According to ML-r2SCAN, Sc8CP3Ge4 (R-3m) has a cohesion energy calculated with SO coupling of 5.2 eV/atom.
According to ML-r2SCAN+rVV10, BiIn2Ag (P4/mmm) has a cohesion energy calculated with SO coupling of 2.4 eV/atom.
At the ML-r2SCAN level, Ru2Sn2Cu3Ba3O14 (R-3m) shows a cohesion energy calculated with SO coupling of 4.9 eV/atom.
At the ML-r2SCAN level, HfO6Se (Pnma) shows a cohesion energy calculated with SO coupling of 4.7 eV/atom.
At the ML-r2SCAN level, PtCo2Ti2 (P4/mbm) shows a cohesion energy calculated with SO coupling of 5.3 eV/atom.
At the ML-r2SCAN level, TiMnS3 (R-3) shows a cohesion energy calculated with SO coupling of 4.7 eV/atom.
According to ML-r2SCAN, Rh4PdAl5 (P4/mmm) has a cohesion energy calculated with SO coupling of 5.4 eV/atom.
According to ML-r2SCAN, Pt6NiMo (C2/m) has a cohesion energy calculated with SO coupling of 5.3 eV/atom.
According to ML-r2SCAN, Zn3SbTePd5 (R-3m) has a cohesion energy calculated with SO coupling of 3.3 eV/atom.
According to ML-r2SCAN, Cu5Ga3In2V4Hf6 (P-3m1) has a cohesion energy calculated with SO coupling of 4.6 eV/atom.
According to ML-r2SCAN+rVV10, Ag3Co2Se6 (P4mm) has a cohesion energy calculated with SO coupling of 3.3 eV/atom.
According to ML-r2SCAN+rVV10, Sr2Rh3PdBi4 (P-4m2) has a cohesion energy calculated with SO coupling of 3.8 eV/atom.
According to ML-r2SCAN, SnCsY3S7 (P63) has a cohesion energy calculated with SO coupling of 4.8 eV/atom.
According to ML-r2SCAN, Ta2HfNb3N6 (I-4m2) has a cohesion energy calculated with SO coupling of 7.1 eV/atom.
At the ML-r2SCAN level, SnIrPtRe (F-43m) shows a cohesion energy calculated with SO coupling of 5.4 eV/atom.
At the ML-r2SCAN+rVV10 level, AlGeBi (R3m) shows a cohesion energy calculated with SO coupling of 3.2 eV/atom.